Neural-network predictions (not calculations):

Calculations on Mn3Cr2SbSe11 in P21/m with ML-r²SCAN, from the Fermi surface yield a mean plasma frequency of 1.46 eV.
Calculations on Co2Ni4Pt3 in C2/m with ML-r²SCAN yield a plasma frequency of 5.18 eV.
Calculations on VNi2Ru in P4/mmm with ML-r²SCAN yield a plasma frequency of 4.25 eV.
With ML-r²SCAN, we obtain for Ba2La15In3Ga6SnPd in Pmm2 a plasma frequency of 1.49 eV.
With ML-r²SCAN, we obtain for UTi6Mn4Al8Zn2 in Pmm2 a plasma frequency of 1.90 eV.
With ML-r²SCAN, we obtain for Ca3Zr8CuSn4Rh2 in P-43m a plasma frequency of 2.03 eV.
Calculations on La4IrO3 in P2/c with ML-r²SCAN+rVV10 yield a plasma frequency of 2.24 eV.
Calculations on NbPd6Tl in P4/mmm with ML-r²SCAN yield a plasma frequency of 2.58 eV.
With ML-r²SCAN, we obtain for BaAlPt2Zn in I-4m2 a plasma frequency of 5.04 eV.
Calculations on SrTh2Pt in Cmcm with ML-r²SCAN yield a plasma frequency of 2.70 eV.
Calculations on Y3In2GaGe3Ru6 in P1 with ML-r²SCAN yield a plasma frequency of 2.11 eV.
Calculations on ZrHfFe in P2/c with ML-r²SCAN yield a plasma frequency of 2.36 eV.
With ML-r²SCAN, we obtain for CoRuGa2 in P4/mmm a plasma frequency of 4.72 eV.
Calculations on Ga2Si4PdPt in P2/m with ML-r²SCAN yield a plasma frequency of 4.71 eV.
Calculations on Ca8Pt3Zr2 in Cmmm with ML-r²SCAN yield a plasma frequency of 2.00 eV.
Calculations on Ba2Ag3MgBi4 in P-4m2 with ML-r²SCAN+rVV10 yield a plasma frequency of 4.05 eV.